Surrogate-model predictions

compound & symmetry & system & functional & migration barrier [eV] \\
\hline
diamond-cubic carbon & - & vacancy-mediated silver diffusion on the carbon sublattice, +1 charge state & surrogate r²SCAN & 8.54 \\
InGaZnO4 & P2/m & Al migration by the interstitial mechanism, ordered crystalline, charge +1 & surrogate HSE06 & 1.33 \\
SiC & P63mc & P migration by the interstitial mechanism, 4H, charge 0 & ML-estimated HSE06 & 1.64 \\
zinc-blende aluminum arsenide & - & diffusion of interstitial tungsten, neutral & ML-estimated r²SCAN & 1.53 \\
GaAs & F-43m & P migration by the interstitial mechanism, zinc-blende, charge 0 & ML-r²SCAN & 0.69 \\
bixbyite scandia & - & diffusion of interstitial iron, +2 charge state & surrogate r²SCAN & 1.5 \\
ZrO2 & P42/nmc & Co migration by the interstitial mechanism, tetragonal, charge +2 & estimated r²SCAN & 2.36 \\
ZnO & P63mc & Au migration by the interstitial mechanism, wurtzite, charge -1 & ML-r²SCAN & 1.04 \\
LiTaO3 & R3c & Ga migration by the interstitial mechanism, rhombohedral, charge +3 & ML-estimated r²SCAN & 1.76 \\
monoclinic hafnia & - & diffusion of interstitial arsenic, +5 charge state & ML-r²SCAN & 2.77 \\
zinc-blende cadmium telluride & - & diffusion of interstitial silicon, +1 charge state & ML-estimated r²SCAN & 0.64 \\
rutile germania & - & diffusion of interstitial gallium, +1 charge state & ML-predicted r²SCAN & 0.49 \\
zinc-blende indium(III) phosphide & - & diffusion of interstitial copper, +2 charge state & surrogate r²SCAN & 0.57 \\
LaAlO3 & R-3c & Mn migration by the interstitial mechanism, rhombohedral, charge 0 & ML-r²SCAN & 1.36 \\
SrTiO3 & I4/mcm & Te migration by the interstitial mechanism, tetragonal, charge 0 & ML-r²SCAN & 1.18 \\
bixbyite yttria & - & diffusion of interstitial titanium, +3 charge state & ML-r²SCAN & 1.95 \\